Neural-network predictions for materials that may not exist.

[ML-DFT (r2SCAN)] Tl on AlSb(110): specific interface energy γi = 0.6 J/m^2
[ML-hybrid DFT (HSE06)] BiCuSF₂ in Cmcm: predicted VBM–CBM gap = 2.2 eV
[ML-DFT (r2SCAN)] Ag₂GeBr₄ in Fdd2: predicted VBM–CBM gap = 2.3 eV
[ML-r²SCAN+rVV10] P4/nmm PrOI(001)/Fm3̄m Pb(111) interface, coincidence cell 2 (remark: this method failed a lab check): W_sep = 0.3 J/m^2
[an ML model of a dielectric-dependent hybrid+SOC] KTa₀.₅Nb₀.₅O₃/Sr₀.₅Pb₀.₅SnO₃ interface, strained to Ba₀.₅Pb₀.₅HfO₃ (001) (remark: this method failed a lab check): conduction-band offset (Sr₀.₅Pb₀.₅SnO₃ minus KTa₀.₅Nb₀.₅O₃) = 0.2 eV
[ML-r²SCAN+rVV10] AgP₂HPtS₄ in Cmc2₁: shear modulus = 17 GPa
[ML-DFT (r2SCAN)] Cr solute in Ta at 750 K: free energy of grain boundary segregation = -0.6 eV
[ML-r²SCAN+U+rVV10] Li₂Mo₃AuBr₇O₅ in Pmmm, (001) slab, from the bulk band edges: ionization energy = 6.4 eV
[ML-r²SCAN+rVV10 with HSE06 band edges] monolayer α-In2Se3 (octahedral In down) on Re(10-10) (remark: this method failed a lab check): n-type Schottky barrier height = 0.1 eV
[ML-r²SCAN with hybrid band edges] a-Al₀.₈Sr₀.₂O₁.₅ gate dielectric on 4H-SiC (remark: a learned potential made the glass; this method failed a lab check): electron barrier height = 0.9 eV
[ML-DFT (r2SCAN)] InSi₄SnPt₈ in P3m1: incompressibility = 175 GPa
[ML-r²SCAN+rVV10] ZrTe₂S₆ in C2/m: average electron effective mass = 0.5 mₑ